Surrogate-model predictions

Calculations on the (Ni_Hf–Cu_i) defect complex in monoclinic HfO2 (P21/c, no. 14) with estimated HSE06 yield a binding energy for Fermi energy at mid-gap (positive = bound) of 1.54 eV.